Approximate values: calculated results with some random noise added.

Going by approximate PBE0, the trap level Et − Ev (+1/+2) for Va(N) in wurtzite AlN (P6_3mc, #186) should be 1.10 eV.
Within the approximate r²SCAN approximation, the trap level Et − Ev (-2/-1) for the Zn(Ga)–Cd(Ga) pair in wurtzite GaN takes the value 0.4 eV.
As for the Ge(Al)–Ge(Al) pair in alpha-Al2O3, the trap level Et − Ev (-2/0) with approximate r²SCAN comes out at 5.7 eV.
Estimated trap level Et − Ev (-1/+1) for Zr on Hf's site next to interstitial H in HfO2 (Pca21) (approximate HSE): 4.23 eV.
Our approximate HSE estimate of the trap level Et − Ev (0/+2) for the Va(As)–Se(As) pair in cubic GaAs (remark: the host may rearrange around Se_As–v_As(0); Se_As–v_As can rearrange into a lower defect) is 0.78 eV.
The approximate PBE0 trap level Et − Ev (0/+1) for the Zn(Sn)–Sb(Sn) pair in rutile SnO2 (P4_2/mnm, #136) is 0.91 eV.
The approximate HSE prediction for the trap level Et − Ev (+1/+2) of the Va(O)–Ta(Zr) pair in monoclinic ZrO2 is 3.55 eV.
At the approximate r²SCAN level, the acceptor ionization energy (-1/0) for the Va(Ge)–Hf(Ge) pair in quartz-type GeO2 is about 2.34 eV.
Note that the approximate r²SCAN trap level Et − Ev (-1/+1) for Ga on Cd's site next to a vacancy of Te in zinc-blende CdTe (F-43m) is 0.90 eV.
Approximate HSE predicts the trap level Et − Ev (+1/+2) for the N(i)–H(i) pair in wurtzite GaN to be about 0.07 eV.
Our approximate HSE estimate of the acceptor ionization energy (-1/0) for the P(Se)–Mo(W) pair in 2H-WSe2 (P6_3/mmc, #194) is about -0.14 eV.
Using approximate r²SCAN, we find that the trap level Et − Ev (+1/+2) for the N(O)–Hf(Al) pair in sapphire (Al2O3) is -0.06 eV.
Based on approximate HSE, the trap level Et − Ev (0/+1) for the H(i)–La(Hf) pair in Hf1 O2 (Pca2_1, #29) is estimated at 0.56 eV.
Within approximate HSE, the trap level Et − Ev (+2/+3) for the S(C)–P(Si) pair in 4H-SiC comes to 1.99 eV.
The predicted acceptor ionization energy (-1/0) for the Va(Ga)–Zn(Ga) pair in Ga1 In1 O4 Zn1 (P2/m, #10, alloy in an ordered configuration) (remark: the host may rearrange around Zn_Ga–v_Ga(0); the host may rearrange around Zn_Ga–v_Ga(-1)), using approximate HSE, is 2.0 eV.
In this work, the trap level Et − Ev (-6/-4) for W(Hf) in ferroelectric orthorhombic HfO2 (remark: some electrons of W_Hf(-4) may be the host's own; some electrons of W_Hf(-6) may be the host's own; W_Hf(-6) may not be converged; the host may rearrange around W_Hf(-6)) at the approximate PBE0 level is about 6.14 eV.
Our approximate PBE0 estimate of the trap level Et − Ev (+1/+2) for the B(Mg)–Al(Mg) pair in B1 MgO (remark: Al_Mg–B_Mg can rearrange into a lower defect) is 6.1 eV.
The approximate r²SCAN number for the trap level Et − Ev (0/+2) of the In(Hf)–C(O) pair in monoclinic HfO2 (P2_1/c, #14) (remark: the host may rearrange around C_O–In_Hf(+2)) is 2.2 eV.
